ScGeNbO6 (P-31m, #162)
functional: ML-r2SCAN
conduction-band effective mass: 1.1 m₀

Cs7V2Mo3Cl24 (C2/c, #15)
functional: ML-r²SCAN+U
conduction-band effective mass: 15 m₀

K6Ca3Np2ZnO12 (C2/m, #12)
functional: ML-r2SCAN
conduction-band effective mass: 17 m₀

CdPuSnCl6 (P312, #149)
functional: ML-r²SCAN+rVV10
conduction-band effective mass: 24 m₀

ordered ZrBr0.5Cl2.5 (P1, #1)
functional: ML-r²SCAN+rVV10
conduction-band effective mass: 4 m₀

LiCdCl3 (C2/m, #12)
functional: ML-r²SCAN+rVV10
conduction-band effective mass: 0.5 m₀

Cs2LiLaAt6 (Fm-3m, #225)
functional: ML-r²SCAN+rVV10
conduction-band effective mass: 4 m₀

Mg6Sn3Ge3Te4Se8 (Pm, #6)
functional: ML-r²SCAN+rVV10
conduction-band effective mass: 0.27 m₀

Sr3MgV2O9 (Cc, #9)
functional: ML-r2SCAN
conduction-band effective mass: 4 m₀

La2SF4 (P4_2/mnm, #136)
functional: ML-r2SCAN
conduction-band effective mass: 3 m₀

TlAuC3 (P2_1/c, #14)
functional: ML-r²SCAN+rVV10
conduction-band effective mass: 0.4 m₀

Ca6AsP2F3 (C2/m)
functional: ML-r²SCAN+rVV10
conduction-band effective mass: 0.5 m₀

Tl2VO5 (Fmm2, #42)
functional: ML-r²SCAN+rVV10
conduction-band effective mass: 1.1 m₀

AlAsSe4 (P-42c, #112)
functional: ML-r²SCAN+rVV10
conduction-band effective mass: 0.7 m₀

Cd8SiSe6 (Pmn2_1, #31)
functional: ML-r2SCAN
conduction-band effective mass: 0.12 m₀

Sr2Ni[B(OH)4]2(OH)4 (P-1, #2)
functional: ML-r2SCAN
conduction-band effective mass: 18 m₀

C14H14N4S4 (C2/c)
functional: ML-r²SCAN+rVV10
conduction-band effective mass: 4 m₀

K7O2I3 (I4/mmm)
functional: ML-r²SCAN+rVV10
conduction-band effective mass: 0.4 m₀

MgNiZrO4 (P2_1/m, #11)
functional: ML-r²SCAN+U
conduction-band effective mass: 2.1 m₀

SnSi5 (P-1, #2)
functional: ML-r2SCAN
conduction-band effective mass: 0.3 m₀

NASICON-type KSn2(PO4)3
functional: ML-r2SCAN
conduction-band effective mass: 0.5 m₀

C6H7NO6S2 (P-1, #2)
functional: ML-r²SCAN+rVV10
conduction-band effective mass: 6 m₀

In4SnGeS8 (P2/c)
functional: ML-r2SCAN
conduction-band effective mass: 0.3 m₀

LiAg5F6 (C2/c, #15)
functional: ML-r2SCAN
conduction-band effective mass: 0.6 m₀

ordered Rb1.5Na0.5CeCdSe4 (Cmcm, #63)
functional: ML-r²SCAN+rVV10
conduction-band effective mass: 37 m₀

AlHfTaO6 (P4_2nm, #102)
functional: ML-r2SCAN
conduction-band effective mass: 1.6 m₀

BaPb2F6 (I4/mmm, #139)
functional: ML-r²SCAN+U+rVV10
conduction-band effective mass: 0.7 m₀

CsKPbBr4 (I4mm)
functional: ML-r²SCAN+rVV10
conduction-band effective mass: 0.4 m₀

CH6N6O5 (P-1, #2)
functional: ML-r²SCAN+rVV10
conduction-band effective mass: 13 m₀

SrCaMoHgO6 (P-4n2)
functional: ML-r2SCAN
conduction-band effective mass: 0.9 m₀

ordered Mg0.25Hg0.75As4 (P-1, #2)
functional: ML-r²SCAN+rVV10
conduction-band effective mass: 0.24 m₀

Mn2VO4 (C2/c)
functional: ML-r²SCAN+U
conduction-band effective mass: 4 m₀